Estimates, from a fitted model

Each compound, then its ML-estimated bandgap [eV]
Cl1 Ga1 O1: 5.08
In3 O7 Sb1: 3.37
Ba1 Ga3 In3 S6 Se4: 2.66
Au1 Cl12 Cs4 Sb1: 1.95
RbBiPbWO6: 3.07
MnBa0.68Ca0.32Nb2S7: 1.10
P21/c Ba2.8Sr0.2In2P4O16: 3.92
GaSb0.034P0.966: 2.14
Zr0.11Ta0.89N0.5O1.5: 2.02
LaMnO2.8Te0.2: 2.35
ZnS0.1Te0.9: 2.20
Bi4 O7 Se3 Si2: 1.78
C8 Fe2 Hg1 O8: 3.85
Rb1.54Zn0.88Ti7.12O16: 3.14
Ag1 In1 O1 S1 (P4/nmm): 1.77
Cs1 Li1 Se4 Sm2: 2.55